Crystal	Symmetry	Case	Theory	Remark	Charge-state transition level (0/-) referenced to the VBM [eV]
Ag1 Bi1 Se1 Te1	Cc	Fe-on-Bi substitution	ML-DD-RSH-CAM	further charges may be stable	0.1